Estimates for ideal, clean interfaces

We ran ML-estimated r²SCAN+rVV10 on PbS(100) on top of cubic ZrO2(111) and found that its work of separation W_sep is 0.57 J/m^2.

When BeAl2O4(100) on top of Bi2O2Se(112) is calculated with ML-estimated r²SCAN+rVV10, the work of separation W_sep is 1.68 J/m^2.

We ran ML-estimated r²SCAN+rVV10 on ScPt3(110) on top of SrCN2(11-20) (remark: this method failed a lab check: work of separation) and found that its work of separation W_sep is 1.24 J/m^2.

We ran ML-estimated r²SCAN+rVV10 on Cu(110) on top of NbP(001) and found that its work of separation W_sep is 3.71 J/m^2.